Estimated by a model fitted to DFT

[ML-estimated HSE06] monoclinic HfO2, Ni on Hf's site next to interstitial Fe: binding energy of the complex formed via Ni_Hf(-3) + Fe_i(0) → Ni_Hf–Fe_i(-3) = 0.95 eV